Compound	Symmetry	System	Functional	Remark	Result
Cu$_{52}$Fe$_{30}$B$_{18}$ metallic glass (at.%)	-	-	ML-r²SCAN	a learned potential made the glass	formation energy 0.12 eV/atom
La$_5$BiS$_4$	I4/mmm	-	ML-r²SCAN+rVV10	-	shear modulus 39.4 GPa
(10$\bar{1}$)-oriented C$_9$H$_4$CoN$_2$O$_4$ surface	P2$_1$/c	from the bulk band edges	ML-r²SCAN	-	ionization energy 5.43 eV
Ba8V3ZnAu12	Pm-3m	-	ML-r²SCAN	-	phonon-limited resistivity at 300 K 92 μΩ cm
a-(Al$_2$O$_3$)$_{0.319}$(SiO$_2$)$_{0.611}$(La$_2$O$_3$)$_{0.069}$	-	-	ML-r²SCAN+rVV10	a learned potential made the glass	density 3.10 g/cm³
Cu$_2$Si$_3$O$_7$	P2$_1$/m	-	ML-HSE06	-	electronic permittivity 2.69
(001)-oriented InPd$_5$Te surface	P4/mmm	-	ML-RPBE	-	adsorption energy of O by RPBE 1.84 eV
(10$\bar{1}$)-oriented La$_3$Pd$_4$Al$_7$ surface	C2/m	-	ML-r²SCAN+rVV10	-	surface energy 1.36 J/m2
TiAl (101) bonded to CuAl2-type Ni$_2$B (101)	-	-	ML-r²SCAN+rVV10	this method failed a lab check	work of separation 4.50 J/m²
Fe$_{56}$Co$_{17}$Al$_9$B$_{18}$ metallic glass (at.%)	-	-	ML-r²SCAN	a learned potential made the glass; the modulus is about 15% above a fully relaxed glass's	Young's modulus 168 GPa
MnLa2TiO6	R3	-	ML-r²SCAN+U and HSE06	-	static dielectric constant 34.8
LaSbTe$_3$	R3m	single Sb ↔ La site swap, charge: 0	ML-r²SCAN+rVV10	-	energy to exchange two nearby atoms -0.08 eV
Pd3S4	Fd-3m	(311) surface	ML-r²SCAN+rVV10	-	work function 5.47 eV
a-Ge$_{17}$As$_{26}$Sb$_{20}$Se$_{37}$ (at.%)	-	-	ML-r²SCAN with HSE06's shift	a learned potential made the glass; this method failed a lab check	estimated Tauc gap 0.92 eV
In5RhTe3O18	C2	-	ML-r²SCAN+rVV10	-	estimated band gap 0.75 eV
MgF$_2$ (101)/RbHoSe$_2$ (10$\bar{1}$4) heterostructure	-	-	ML-r²SCAN+rVV10 with HSE06 band edges	4f levels left out	valence offset (film less substrate) -5.34 eV
(301)-oriented Cu$_{23}$SnO$_{24}$ surface	P$\bar{1}$	from the bulk band edges	ML-r²SCAN+U	-	ionization energy 5.39 eV
(103)-oriented Li$_3$PtS surface	Pnma	-	ML-r²SCAN+rVV10	-	work function 3.02 eV
Ag$_2$InGaO$_4$	P$\bar{3}$m1	$\mathrm{Fe_{In}}$ defect	ML-HSE06	further charges may be stable	transition level above valence band (+1/0) 0.08 eV
CaAgAsO4	Pm	(10-1) surface	ML-r²SCAN	-	ionization energy 6.00 eV
(0001)-oriented LaIn$_3$Pt$_2$ surface	P6/mmm	-	ML-RPBE	-	adsorption energy of H by RPBE -0.26 eV
SrPdInGa	R3m	single Pd ↔ In site swap, charge: 0	ML-r²SCAN	-	energy to exchange two nearby atoms 0.93 eV
a-(Al$_2$O$_3$)$_{0.439}$(SiO$_2$)$_{0.302}$(HfO$_2$)$_{0.259}$	-	-	ML-r²SCAN+rVV10	a learned potential made the glass	Young's modulus 131 GPa
Ca$_3$SnO (110)/RuSi (100) heterostructure	-	-	ML-r²SCAN+rVV10 with HSE06 band edges	-	valence offset (film less substrate) 0.56 eV